Estimates for ideal, clean interfaces

| Compound | Method | Remark | Work of separation [J/m²] |
|---|---|---|---|
| cubic LaRh2(110) with a rutile RuO2(100) overlayer | ML-estimated r2SCAN+rVV10 | - | 3.56 |
| cubic Ba3SnO(110) with a hexagonal Ru(0001) overlayer | ML-estimated r2SCAN+rVV10 | - | 1.69 |
| bcc V(100) with a pyrite-type PdAs2(100) overlayer | ML-estimated r2SCAN+rVV10 | - | 3.95 |
| orthorhombic Ag2BaSnS4(001) with a monoclinic Ta2Se3(10-1) overlayer | ML-estimated r2SCAN+rVV10 | this method failed a lab check: work of separation | 0.37 |